Surrogate-model predictions

ML-estimated HSE predicts that Be on Mo's site next to Zr on Mo's site in 2H-MoS2 (space group P63/mmc) has an association energy (energy released on pairing) for (Be_Mo-Zr_Mo)^3- formed from Be_Mo^- + Zr_Mo^2- of -0.22 eV.

ML-predicted HSE gives a beryllium dopant on a scandium site neighboring a germanium dopant on a scandium site in cubic Sc2O3 an association energy (energy released on pairing) for (Be_Sc-Ge_Sc)^2+ formed from Be_Sc^+ + Ge_Sc^+ of 0.46 eV.

ML-predicted HSE predicts that a calcium dopant on a zinc site neighboring a molybdenum dopant on a zinc site in O1 Zn1 has an association energy (energy released on pairing) for neutral pair from neutral constituents of 0.08 eV.

estimated HSE gives a carbon dopant on a silicon site neighboring an yttrium dopant on a silicon site in β-Si3N4 an association energy (energy released on pairing) for neutral pair from neutral constituents of 1.55 eV.

ML-HSE predicts that an arsenic dopant on an aluminum site neighboring a magnesium dopant on an aluminum site in Al1 N1 has an association energy (energy released on pairing) for Fermi energy at the valence band edge of 0.49 eV.

surrogate HSE gives I on O's site next to Na on Ga's site in beta-Ga2O3 (space group C2/m) an association energy (energy released on pairing) for neutral pair from neutral constituents of 4.77 eV.

ML-predicted HSE gives a beryllium dopant on a boron site neighboring a gallium dopant on a nitrogen site in c-BN an association energy (energy released on pairing) for (Be_B-Ga_N)^3- formed from Be_B^- + Ga_N^2- of -1.79 eV.

estimated HSE predicts that a silicon dopant on an oxygen site neighboring a missing indium atom in Ga1 In1 O4 Zn1 (space group P2/m) (alloy in an ordered configuration) has an association energy (energy released on pairing) for Fermi energy at the conduction band edge of 1.23 eV.

surrogate HSE gives interstitial Li next to interstitial O in bixbyite In2O3 (space group Ia-3) an association energy (energy released on pairing) for neutral pair from neutral constituents of 0.45 eV.

estimated HSE gives a chlorine dopant on an oxygen site neighboring a sodium dopant on an aluminum site in rhombohedral perovskite LaAlO3 an association energy (energy released on pairing) for Fermi energy at mid-gap of 0.85 eV.

estimated HSE predicts that Mg on Ga's site next to interstitial K in zinc-blende GaAs (space group F-43m) has an association energy (energy released on pairing) for Fermi energy at mid-gap of 0.42 eV.

surrogate HSE predicts that a zinc dopant on an yttrium site neighboring a missing yttrium atom in C-type Y2O3 has an association energy (energy released on pairing) for neutral pair from neutral constituents of 1.36 eV.

estimated HSE gives antimony at a substitutional site neighboring a vanadium interstitial defect in Ge an association energy (energy released on pairing) for (Sb_Ge-vanadium_i)^2+ formed from Sb_Ge^+ + vanadium_i^+ of -0.12 eV.

estimated HSE gives S on O's site next to interstitial H in alpha-Al2O3 (space group R-3c) an association energy (energy released on pairing) for neutral pair from neutral constituents of 0.07 eV.

surrogate HSE gives C on O's site next to interstitial Mn in α-quartz GeO2 (space group P3121) an association energy (energy released on pairing) for (C_O-Mn_i)^4+ formed from C_O^2+ + Mn_i^2+ of -1.21 eV.

ML-estimated HSE predicts that Al on Si's site next to N on O's site in alpha-quartz SiO2 (space group P3221) has an association energy (energy released on pairing) for (Al_Si-N_O)^2+ formed from Al_Si^+ + N_O^+ of 2.66 eV.